# Learned estimates of DFT results (not first-principles results)

Calculations on B12H8TaN10 [P-1] with ML-r²SCAN+rVV10 yield an enthalpy of formation of -0.73 eV atom⁻¹.

Calculations on Fm-3m Ag(111) on P63/mmc InSe(0001) with ML-r²SCAN+rVV10 (remark: this method failed a lab check) yield a work of separation W_sep of 0.58 J m⁻².